Estimates for ideal, clean interfaces

Q: What does ML-r²SCAN+rVV10 give for orthorhombic CaAg (001) with a cubic TiRu (100) overlayer?
A: The W$_{sep}$ is 2.58 J/m^2.

Q: What does ML-r²SCAN+rVV10 give for R-3m Bi(01-12) on P42/mcm AgTaF6(110) (remark: this method failed a lab check: work of separation)?
A: The W$_{sep}$ is 0.31 J/m^2.

Task: estimate the ML-r²SCAN+rVV10 result for CaFe2O4-type SrY$_{2}$O$_{4}$ (100) with an orthorhombic AuSn$_{4}$ (001) overlayer (remark: this method failed a lab check: work of separation).
Answer: W$_{sep}$ 0.85 J/m^2

Q: What does ML-r²SCAN+rVV10 give for PuBr3-type DyCl$_{3}$ (021) with a trigonal TiTe$_{2}$ (0001) overlayer (remark: this method failed a lab check: work of separation)?
A: The W$_{sep}$ is 0.14 J/m^2.

Q: What does ML-r²SCAN+rVV10 give for R-3m RbSmO2(0001) on Fm-3m Cs2GeF6(111)?
A: The W$_{sep}$ is 0.31 J/m^2.

Task: estimate the ML-r²SCAN+rVV10 result for R-3 Zn2SiO4(11-20) on I-43d Bi4Si3O12(110).
Answer: W$_{sep}$ 1.24 J/m^2

Task: estimate the ML-r²SCAN+rVV10 result for R-3m PtCoO2(11-20) on I4/mmm Ba2HfS4(110) (remark: this method failed a lab check: work of separation).
Answer: W$_{sep}$ 1.45 J/m^2

Task: estimate the ML-r²SCAN+rVV10 result for Cmcm TiSi2(010) on Aem2 Ta3S2(010).
Answer: W$_{sep}$ 1.27 J/m^2

Task: estimate the ML-r²SCAN+rVV10 result for monoclinic Ga$_{4}$GeO$_{8}$ (001) with a hexagonal Ti (10$\bar{1}$0) overlayer (remark: this method failed a lab check: work of separation).
Answer: W$_{sep}$ 4.09 J/m^2

Task: estimate the ML-r²SCAN+rVV10 result for Pm-3m VIr3(110) on P63/mmc C(0001).
Answer: W$_{sep}$ 0.92 J/m^2

Task: estimate the ML-r²SCAN+rVV10 result for orthorhombic TiSi (210) with a tetragonal FeNi (001) overlayer.
Answer: W$_{sep}$ 4.19 J/m^2

Task: estimate the ML-r²SCAN+rVV10 result for monoclinic ScTaO$_{4}$ (010) with a trigonal CaMg$_{2}$N$_{2}$ (10$\bar{1}$1) overlayer.
Answer: W$_{sep}$ 1.21 J/m^2

Q: What does ML-r²SCAN+rVV10 give for I-42d ZnGeP2(101) on Cmcm Gd3NbO7(111)?
A: The W$_{sep}$ is 1.16 J/m^2.

Q: What does ML-r²SCAN+rVV10 give for orthorhombic ZrPtGe (001) with a hexagonal ScTe (10$\bar{1}$0) overlayer?
A: The W$_{sep}$ is 1.56 J/m^2.

Task: estimate the ML-r²SCAN+rVV10 result for Pnma Cr3C2(001) on Pm-3m CuAu3(110).
Answer: W$_{sep}$ 3.24 J/m^2

Task: estimate the ML-r²SCAN+rVV10 result for tetragonal Ba$_{2}$ZnN$_{2}$ (101) with a hexagonal MoC (10$\bar{1}$0) overlayer (remark: this method failed a lab check: work of separation).
Answer: W$_{sep}$ 0.95 J/m^2